Calculated results with some random noise added

[approximate HSE06 hybrid DFT] zinc-blende gallium monoarsenide, Si atom occupying a Ga lattice site complexed with a Ga vacancy defect (remark: v_Ga can rearrange into a lower defect): binding energy E_b (neutral defects, energy cost of separating the pair) = 1.21 eV
[approximate HSE06 hybrid DFT] bixbyite In2O3 (space group Ia-3), Al on In's site next to Zr on In's site: binding energy E_b (neutral defects, energy cost of separating the pair) = 0.37 eV
[approximate HSE06 hybrid DFT] hexagonal boron nitride, C atom occupying a N lattice site complexed with a C atom occupying a N lattice site: binding energy E_b ((C_N–C_N)^+1 formed from C_N^0 + C_N^+1, energy cost of separating the pair) = 0.31 eV
[approximate HSE06 hybrid DFT] theta-aluminum(III) oxide (space group C2/m), Ga atom occupying an Al lattice site complexed with a Hf atom occupying an Al lattice site: binding energy E_b ((Ga_Al–Hf_Al)^-1 formed from Ga_Al^0 + Hf_Al^-1, energy cost of separating the pair) = 0.75 eV
[approximate HSE06 hybrid DFT] β-gallium sesquioxide, Si atom occupying a Ga lattice site complexed with a Ti atom occupying a Ga lattice site: binding energy E_b ((Si_Ga–Ti_Ga)^+2 formed from Si_Ga^+1 + Ti_Ga^+1, energy cost of separating the pair) = -0.19 eV
[approximate HSE06 hybrid DFT] 4H-carborundum, P atom occupying a C lattice site complexed with O at an interstitial site: binding energy E_b ((P_C–O_i)^-1 formed from P_C^+1 + O_i^-2, energy cost of separating the pair) = 0.63 eV
[approximate HSE06 hybrid DFT] cuprite red copper oxide, Zn atom occupying a Cu lattice site complexed with a Zn atom occupying a Cu lattice site: binding energy E_b (Fermi level in the middle of the gap, energy cost of separating the pair) = 0.53 eV
[approximate HSE06 hybrid DFT] rhombohedral perovskite lanthanum aluminium oxide, F atom occupying an O lattice site complexed with an O vacancy defect: binding energy E_b ((F_O–Vac_O)^+1 formed from F_O^+1 + Vac_O^0, energy cost of separating the pair) = -0.1 eV
[approximate HSE06 hybrid DFT] wurtzite aluminium nitride, Sc atom occupying an Al lattice site complexed with a N vacancy defect: binding energy E_b ((Sc_Al–Vac_N)^-2 formed from Sc_Al^0 + Vac_N^-2, energy cost of separating the pair) = 1.92 eV
[approximate HSE06 hybrid DFT] baddeleyite (zirconium(IV) oxide), N atom occupying an O lattice site complexed with a Ta atom occupying a Zr lattice site: binding energy E_b ((N_O–Ta_Zr)^-1 formed from N_O^-1 + Ta_Zr^0, energy cost of separating the pair) = 0.06 eV
[approximate HSE06 hybrid DFT] InGaZnO4 (space group P2/m), vacancy of Zn next to a vacancy of Zn, an ordered alloy (remark: v_Zn–v_Zn can rearrange into a lower defect; the host may rearrange around v_Zn(+1); a lower state of v_Zn(+1) may be missing): binding energy E_b ((Vac_Zn–Vac_Zn)^-1 formed from Vac_Zn^-2 + Vac_Zn^+1, energy cost of separating the pair) = 1.53 eV
[approximate HSE06 hybrid DFT] monoclinic HfO2 (space group P21/c), La on Hf's site next to a vacancy of O: binding energy E_b (neutral defects, energy cost of separating the pair) = 4.44 eV
[approximate HSE06 hybrid DFT] alpha-quartz silicon(IV) oxide (space group P3_221), B atom occupying a Si lattice site complexed with H at an interstitial site: binding energy E_b (neutral defects, energy cost of separating the pair) = 6.18 eV
[approximate HSE06 hybrid DFT] cubic Y2O3 (space group Ia-3), Al on Y's site next to Si on Y's site: binding energy E_b ((Al_Y–Si_Y)^+1 formed from Al_Y^0 + Si_Y^+1, energy cost of separating the pair) = 0.91 eV
[approximate HSE06 hybrid DFT] fluorite calcium difluoride, O atom occupying a F lattice site complexed with a F vacancy defect: binding energy E_b ((O_F–Vac_F)^-2 formed from O_F^-1 + Vac_F^-1, energy cost of separating the pair) = -0.8 eV
[approximate HSE06 hybrid DFT] zinc-blende indium monophosphide, Mg atom occupying an In lattice site complexed with a N atom occupying a P lattice site: binding energy E_b (Fermi level in the middle of the gap, energy cost of separating the pair) = -0.05 eV
[approximate HSE06 hybrid DFT] hafnium zirconate (space group Pc), Ga atom occupying a Hf lattice site complexed with an Y atom occupying a Zr lattice site, atomically ordered alloy (remark: Ga_Hf–Y_Zr(-4) can rearrange into a lower defect; some electrons of Ga_Hf–Y_Zr(-4) may be the host's own; the host may rearrange around Ga_Hf–Y_Zr(-4); some electrons of Ga_Hf(-3) may be the host's own; the host may rearrange around Ga_Hf(-3)): binding energy E_b ((Ga_Hf–Y_Zr)^-4 formed from Ga_Hf^-3 + Y_Zr^-1, energy cost of separating the pair) = -0.38 eV
[approximate HSE06 hybrid DFT] 2H-WSe2 (space group P63/mmc), N on Se's site next to a vacancy of W: binding energy E_b (Fermi level at the conduction band minimum, energy cost of separating the pair) = -0.9 eV
[approximate HSE06 hybrid DFT] quartz-type germanium(IV) oxide, Al atom occupying a Ge lattice site complexed with an O vacancy defect (remark: a lower state of Al_Ge–v_O(+2) may be missing): binding energy E_b ((Al_Ge–Vac_O)^+2 formed from Al_Ge^0 + Vac_O^+2, energy cost of separating the pair) = 0.76 eV
[approximate HSE06 hybrid DFT] zircon-type hafnium(IV) silicate, B atom occupying a Si lattice site complexed with a P atom occupying a Si lattice site: binding energy E_b ((B_Si–P_Si)^0 formed from B_Si^-1 + P_Si^+1, energy cost of separating the pair) = 0.38 eV
[approximate HSE06 hybrid DFT] beta-trisilicon tetranitride, B atom occupying a Si lattice site complexed with a B atom occupying a Si lattice site: binding energy E_b ((B_Si–B_Si)^-1 formed from B_Si^-1 + B_Si^0, energy cost of separating the pair) = 0.7 eV
[approximate HSE06 hybrid DFT] rutile SnO2 (space group P42/mnm), F on O's site next to Zn on Sn's site: binding energy E_b (neutral defects, energy cost of separating the pair) = 2.89 eV
[approximate HSE06 hybrid DFT] wurtzite GaN (space group P63mc), Li on Ga's site next to Mg on Ga's site (remark: the host may rearrange around Li_Ga–Mg_Ga(+1)): binding energy E_b ((Li_Ga–Mg_Ga)^+1 formed from Li_Ga^+1 + Mg_Ga^0, energy cost of separating the pair) = 1.06 eV
[approximate HSE06 hybrid DFT] cubic diamond (carbon), substitutional S dopant complexed with H at an interstitial site: binding energy E_b ((S_C–H_i)^-1 formed from S_C^0 + H_i^-1, energy cost of separating the pair) = 0.9 eV
[approximate HSE06 hybrid DFT] diamond cubic elemental silicon (space group Fd-3m), substitutional P dopant complexed with a substitutional P dopant: binding energy E_b ((P_Si–P_Si)^+2 formed from P_Si^+1 + P_Si^+1, energy cost of separating the pair) = -1.2 eV
[approximate HSE06 hybrid DFT] 2H-tungsten(IV) sulfide, C atom occupying a S lattice site complexed with a Ta atom occupying a W lattice site: binding energy E_b ((C_S–Ta_W)^-2 formed from C_S^-1 + Ta_W^-1, energy cost of separating the pair) = -0.9 eV
[approximate HSE06 hybrid DFT] wurtzite zinc monoxide (space group P6_3mc), Sn atom occupying a Zn lattice site complexed with an O vacancy defect: binding energy E_b (neutral defects, energy cost of separating the pair) = 0.52 eV
[approximate HSE06 hybrid DFT] molybdenite (moly disulfide) (space group P6_3/mmc), S vacancy defect complexed with H at an interstitial site: binding energy E_b ((Vac_S–H_i)^+1 formed from Vac_S^0 + H_i^+1, energy cost of separating the pair) = 0.87 eV
[approximate HSE06 hybrid DFT] sphalerite (zinc monosulfide), Zn vacancy defect complexed with a Zn vacancy defect (remark: v_Zn–v_Zn(-4) is lower with its parts further apart; v_Zn–v_Zn(-4) may not be converged; v_Zn–v_Zn can rearrange into a lower defect): binding energy E_b (Fermi level at the conduction band minimum, energy cost of separating the pair) = -2.13 eV
[approximate HSE06 hybrid DFT] zinc-blende ZnTe, Te vacancy defect complexed with a Zn vacancy defect (remark: v_Te can rearrange into a lower defect): binding energy E_b (Fermi level at the conduction band minimum, energy cost of separating the pair) = 0.57 eV
[approximate HSE06 hybrid DFT] zinc-blende ZnSe, Li atom occupying a Zn lattice site complexed with H at an interstitial site: binding energy E_b (Fermi level at the conduction band minimum, energy cost of separating the pair) = -0.52 eV